# Predictions of a model fitted to DFT for real and hypothetical materials (not calculations)

- RbTlAt₄ (C2/c): ML-r2SCAN+rVV10 E_f -0.69 eV atom⁻¹
- LaMoN₃ (111̄) surface (C2/c): ML-r2SCAN meta-GGA surface energy σ 0.99 J/m^2